Calculated results with some random noise added

Q: What does approximate HSE06 give for an indium substitutional on tin (In_Sn) in rutile SnO2?
A: The (0/-) level relative to the valence band maximum is 0.52 eV.

Q: What does approximate HSE06 give for the germanium–aluminum complex (Ge_La–Al_La) in A-type La2O3?
A: The (+/-) level relative to the valence band maximum is 3.31 eV.

Task: estimate the approximate HSE06 result for the oxygen–hafnium complex (O_i–Hf_Si) in α-quartz SiO2 [P3221].
Answer: (0/-) level relative to the valence band maximum 3.53 eV

Q: What does approximate HSE06 give for the vacancy–yttrium complex (V_O–Y_Hf) in monoclinic ordered Hf0.5Zr0.5O2 [Pc] (chemically ordered alloy)?
A: The (+/0) level relative to the valence band maximum is 3.68 eV.